## Ga₂Mg₂O₅ (Pbcm, orthorhombic), O monovacancy (V_O), in the growth that favours it most
ML-r²SCAN with HSE06 band edges results
remark: further charges may be stable
energy of defect formation with the Fermi level at the gap centre: 0.43 eV

## Be2Al2O5 (C2221), B on O's site, in the growth that favours it most
ML-r²SCAN with HSE06 band edges results
remark: further charges may be stable
energy of defect formation with the Fermi level at the gap centre: 4.56 eV

## Sc2ZnS4 (Pnma), Sc vacancy, in the growth that favours it most
ML-r²SCAN with HSE06 band edges results
remark: further charges may be stable
energy of defect formation with the Fermi level at the gap centre: 1.96 eV

## In₂SiSeS₂ (C2/m, monoclinic), native Si interstitial (Siᵢ), in the growth that favours it most
ML-r²SCAN+rVV10 with HSE06 band edges results
remark: further charges may be stable
energy of defect formation with the Fermi level at the gap centre: 2.22 eV